Compound, Space group, Case, Functional, Remark, Result
melt-quenched amorphous 57.1TiO2-14.3Sc2O3-28.6SiO2 (mol%), -, -, ML-r2SCAN, a learned potential made the glass, estimated gap with tail states 3.07 eV
LaScO3, Pnma, "La migration by the vacancy mechanism, charge: 3, path: the easiest", ML-r2SCAN on a learned potential's paths, -, migration barrier 3.49 eV